# Output of a DFT surrogate

InP/Al0.3125Ga0.6875As0.6875Sb0.3125 interface (substrate: InP(001)) by ML-HSE06 + spin-orbit coupling (remark: this method failed a lab check) → conduction-band offset (Al0.3125Ga0.6875As0.6875Sb0.3125 minus InP) 0.3 eV